ML estimates for materials that may not exist (not first-principles results)

formula  space group  theory  modulus of rigidity [GPa]
Ga$_2$Mn$_6$N  P4/mmm  ML-r2SCAN  63